Y4TePd8O24 (space group C2) by ML-G0W0 with spin-orbit coupling => estimated band gap E_g 1.75 eV